# Values estimated by a neural network for known or invented materials (not simulated directly)

We ran ML-r2SCAN on the (110) facet of ZnRh2Sc (space group Fm-3m) and found that its WF is 4.20 eV.
When the (110) facet of ZnGeP2 (space group I-42d) is calculated with ML-BEEF-vdW, on RPBE's structures, the adsorption energy ΔE_ads of OH calculated with the BEEF-vdW functional is -0.15 eV.
We ran ML-r2SCAN on Sc2Ti6NbC9 (space group P1) and found that its ΔE_f is -0.82 eV atom⁻¹.
When amorphous Pb0.5Bi0.17Ba0.18Te0.15O1.23 is calculated with ML-r²SCAN+rVV10 (remark: a learned potential made the glass), the density is 7.25 g/cm³.